Approximate values: calculated results with some random noise added.

Approximate r2SCAN (Ansatz, relaxing) | a Σ7 (123) boundary in tungsten with carbon occupying interstitial position 1 | segregation energy per defect | about -2.3 eV
Approximate HSE06 (Ansatz, on a learned potential's structure, coarse mesh) segregation energy per defect for a (21-30) grain boundary in Ru with O in hole 1 and O in hole 2: about -2.38 eV.
For Cu Σ11(332) GB + S_Cu at the loose site, we find the approximate r2SCAN segregation energy per defect to be about -0.3 eV.
Here the segregation energy per defect for a (20-23) grain boundary in ruthenium where O occupies void 1, S replaces the host atom at the spacious site and the compressed lattice site is vacant is given by approximate LDA (Quantum ESPRESSO, on a learned potential's structure) as about -1.8 eV.
In approximate LDA (VASP, on a learned potential's structure, mesh ang: 32), the segregation energy per defect associated with a Σ13(134) grain boundary in Mo with vacancies at both the loose site and the tight site is about -2.4 eV.
We consider the W Σ17(530) GB with F_i (site 1) + S_i (site 3) + V_W (vacancy at the tight site), for which the approximate r2SCAN (VASP, on a learned potential's structure, mesh ang: 32) segregation energy per defect is about -3.0 eV.
Q: What is the approximate r2SCAN segregation energy per defect for a Σ11(113) copper grain boundary containing interstitial oxygen at position 1 in a 4-fold supercell? A: about -0.6 eV.
The segregation energy per defect obtained with approximate r2SCAN (VASP, on a learned potential's structure, coarse mesh) for a (10-11) GB in ruthenium decorated with C in void 1, in a supercell 2 times the size of the base cell is about -0.52 eV.
What does approximate r2SCAN (VASP, on a learned potential's structure, coarse mesh) give for the segregation energy per defect of a Σ9(114) grain boundary in W, second form, with Si for its roomy atom? about -0.23 eV.
Approximate r2SCAN | the Ru (21-30) GB with S_i (site 1) + C_Ru (loose site) | segregation energy per defect | -0.8 eV
In the case of Rh Σ11(113) GB + P_Rh at the loose site, the segregation energy per defect from approximate r2SCAN (VASP, on a learned potential's structure, coarse mesh) is -0.81 eV.
In the case of a (21-30) grain boundary in ruthenium with interstitial oxygen at both site 1 and site 2, the segregation energy per defect from approximate HSE06 (Ansatz, on a learned potential's structure, coarse mesh) is -1.9 eV.
Next is a Σ5(210) Cu grain boundary with C at interstitial sites 1 and 2 (2-fold supercell), where approximate r2SCAN (VASP, on a learned potential's structure, mesh ang: 24) puts the segregation energy per defect at about -1.4 eV.
